ML estimates for materials that may not exist:

[ML-HSE06] SrAu2O4(001) (No. 88), from the bulk band edges: ionization potential = 6.97 eV